Estimates, from a fitted model

For each compound: ML-estimated band gap [eV]; ML-estimated high-frequency dielectric constant; ML-estimated thermal conductivity k [W/(m K)]; ML-estimated mean atomic volume [Å³/atom]; ML-estimated ΔH_f [eV/atom]
Ca0.4Eu1.6Sb 0.73 11 1.32 34.2 -1.13
Dy3NbNi2WO12 2.75 4.6 1.72 11.85 -2.88
RbAlBr3 4.18 3.1 0.65 34.0 -1.59
CuIn3As2Se2 0.59 10 4.29 26.0 -0.40
AsSBr 2.40 6.5 1.39 26.1 -0.34
Ba2.7Ca0.3Ti2O8 3.65 4.3 1.55 14.70 -3.32
Cs1.2Rb1.8Sb2Cl9 2.94 3.5 0.376 32.6 -1.55
Ir0.26Sn0.74O2 (P4_2/mnm, #136) 1.88 4.8 24.6 11.62 -1.64
Li2MgGe 0.88 14 3.43 16.82 -0.42
Ba2Ge0.86Si0.14 0.55 17 0.51 38.8 -0.53
Cd12B8Si17O58 (P-4, #81) 5.33 2.9 3.14 10.88 -2.61
K1.94Rb0.06Nd2Ti3O10 3.38 4.5 1.95 13.02 -3.29
Ca1.84Sr0.16Bi2O5 3.32 4.5 1.60 16.51 -2.16
SrTeRhS3.6O2.4 1.72 6.5 1.67 20.6 -1.07
SrZnSiS4 4.14 4.7 1.45 22.8 -1.41
CsFe(SnSe3)2 1.33 6.3 0.78 30.4 -0.64
TlPbCl0.75I2.25 2.37 6.2 0.249 37.8 -0.77
CsY7S11 2.29 5.4 1.77 25.5 -2.35
Lu(SbS2)3 1.35 10 0.94 23.7 -0.76
Sr2Zn0.94Mg0.06TeO6 4.20 3.7 2.54 12.49 -2.37
Cs4PbBr0.06Cl5.94 4.37 2.8 0.311 38.2 -1.97
MgC4N6 (Pnma, #62) 5.79 2.6 6.9 15.01 0.06
TlSb2.85V0.15F10 3.11 2.6 0.72 17.32 -2.34
BiZrCl0.6Br0.4 0.34 11 1.52 28.1 -1.11
Ho0.06In0.94GeTe3 0.89 12 0.66 31.5 -0.29
CoN2 1.25 15 40.2 8.20 0.24
Hf3Na4S14 2.45 5.2 1.74 21.7 -1.23
Cd2AlAgTe4 1.63 7.1 1.07 31.4 -0.45
Ga0.792Mg0.97O4Rh1.188 (Fd-3m, #227) 2.42 4.6 7.1 10.68 -1.95
Al2PAs 2.17 7.7 30.1 21.5 -0.71
BaGeTeO6 4.51 3.2 5.3 14.51 -2.06
NaYb2Sb 0.47 11 1.44 31.0 -0.71